Approximate values from a learned model (not calculations)

## intermetallic Hf2NbCu (#123)
ML-r2SCAN results
ρ0λ product: 9 ×10⁻¹⁶ Ω m²

## potassium bismuth fluoride KBi2F8 (#164)
ML-r2SCAN results
ρ0λ product: 52 ×10⁻¹⁶ Ω m²

## intermetallic Ti5In2Nb2 (#2)
ML-r2SCAN results
ρ0λ product: 28 ×10⁻¹⁶ Ω m²

## Cu5 Sb4 Te15 Y4 (#11)
ML-r2SCAN results
ρ0λ product: 75 ×10⁻¹⁶ Ω m²

## TaFeNi6 (P4/mmm)
ML-r2SCAN results
ρ0λ product: 30 ×10⁻¹⁶ Ω m²

## CaGa2Ag3As3Pd4 (C2/m)
ML-r2SCAN results
ρ0λ product: 22 ×10⁻¹⁶ Ω m²

## Sc2V4Ir9Ru9 (Pmm2)
ML-r2SCAN results
ρ0λ product: 12 ×10⁻¹⁶ Ω m²

## thulium aluminum silicide Tm2Al3Si2 (#12)
ML-r2SCAN results
ρ0λ product: 19 ×10⁻¹⁶ Ω m²

## B2 Lu1 Ni2 S1 (#139)
ML-r2SCAN results
ρ0λ product: 12 ×10⁻¹⁶ Ω m²

## Ag5 Ni2 Pd2 Sr4 Zn9 (#12)
ML-r2SCAN results
ρ0λ product: 17 ×10⁻¹⁶ Ω m²

## MgNbRhCo (F-43m)
ML-r2SCAN results
ρ0λ product: 25 ×10⁻¹⁶ Ω m²

## intermetallic CoRh6Zn (#12)
ML-r2SCAN results
ρ0λ product: 14 ×10⁻¹⁶ Ω m²